Approximate values: calculated results with some random noise added.

As for the Te-O pair (Te_Si–Oᵢ) in elemental silicon, the trap level Et − Ev (+/0) with approximate DFT-HSE06 comes out at 0.9 eV.
Method: approximate DFT-HSE06; property: trap level Et − Ev (0/2-); structure: the vacancy-vacancy pair (V_Cd–V_Cd) in cadmium(II) telluride (remark: v_Cd–v_Cd(0) can rearrange into a lower defect; the host may rearrange around v_Cd–v_Cd(0); v_Cd–v_Cd can rearrange into a lower defect); value: about 1.1 eV.
We consider the O-Te pair (O_As–Te_As) in gallium monoarsenide (remark: the host may rearrange around O_As–Te_As(0)), for which the approximate DFT-HSE06 trap level Et − Ev (2+/0) is about 0.34 eV.
Q: What is the approximate DFT-HSE06 trap level Et − Ev (-/2-) for the Y-Y pair (Y_Hf–Y_Hf) in hafnon (hafnium(IV) silicate)? A: about 1.1 eV.
For the Te-Te pair (Te_Si–Te_Si) in elemental silicon, the trap level Et − Ev (2+/+) expected from approximate DFT-r2SCAN is about 0.40 eV.
Approximate PBE0 puts the trap level Et − Ev (4+/2+) for S incorporated on the O sublattice (S_O) in cubic diindium trioxide (remark: the host may rearrange around S_O(+4); S_O(+4) may not be converged) at 1.66 eV.
The table lists the approximate PBE0 trap level Et − Ev (+/0) for the Al-vacancy pair (Al_Sc–V_O) in C-type scandium sesquioxide as about 4.33 eV.
Approximate PBE0 puts the trap level Et − Ev (0/-) for the Sn-Li pair (Sn_Si–Liᵢ) in alpha-quartz silicon(IV) oxide (remark: the host may rearrange around Sn_Si–Li_i(-1)) at about 5.3 eV.
The approximate DFT-r2SCAN trap level Et − Ev (2+/+) for the F-P pair (F_C–P_C) in 4H-carborundum (P6₃mc, No. 186) is about 1.81 eV.
The trap level Et − Ev (+/0) for the Sc-Sc pair (Sc_Mg–Sc_Mg) in magnesium monoxide, according to approximate DFT-r2SCAN, is 5.22 eV.
For the Ti-vacancy pair (Ti_Hf–V_O) in monoclinic hafnium(IV) oxide, the trap level Et − Ev (+/0) expected from approximate DFT-HSE06 is 4.50 eV.
The trap level Et − Ev (0/-) that approximate DFT-r2SCAN assigns to Li on Ga's site next to Si on Ga's site in β-Ga2O3 (C2/m) is 0.5 eV.
